Estimates only: a machine-learned model predicted what each named method would give, and no value below is a calculation or measurement. Some random noise has been added.

Going by ML-estimated r2SCAN, the dopant segregation energy (positive if the dopant prefers the semiconductor interior to every interface site) for the Zn_Ge substitutional defect at the interface of V3Si (A15) on Ge(100) (remark: an idealized interface) should be -1.1 eV.
Density functional theory with ML-estimated HSE06 puts the pairing energy (> 0 is attractive) for neutral pair from neutral constituents for Nb(Si)–Mo(Si) in silicon-I at 3.01 eV.
In this work, the interface segregation energy (referenced to the dopant inside the semiconductor, negative if the best interface site attracts it) for an extra Fe atom between lattice sites where PdH (relaxed from COD 1539199) meets Ge(110) (remark: an idealized interface) at the ML-estimated r2SCAN level is -2.0 eV.
As for the F_O–Fᵢ center in cubic O₃Y₂, the Eb (positive = bound) for neutral pair from neutral constituents with ML-estimated HSE06 comes out at 4.43 eV.
Result for an interstitial Cr atom at the interface of LaGe (relaxed from COD 7222537) on Si(111) (remark: an idealized interface), ML-estimated r2SCAN level, dopant segregation energy: -1.5 eV.
For Bi on Si's site next to Mg on Si's site in 4H-SiC (P63mc), the ML-estimated HSE06 binding energy for neutral pair from neutral constituents (> 0 is attractive) is 2.47 eV.
With the ML-estimated r2SCAN functional, the segregation energy per atom (most stable interface position minus a position inside the semiconductor) for one As atom in place of a host Si atom at the junction of Cr3Si (A15) and SiGe(100) (remark: an idealized interface) works out to -1.07 eV.
Based on ML-estimated r2SCAN, the relaxed separation energy per unit area for rock salt-type TaN(001) coated with TiN(001), with N impurities at 9.1e14 cm⁻² at the boundary (remark: not checked against measurements) is estimated at 1.2 J m⁻².
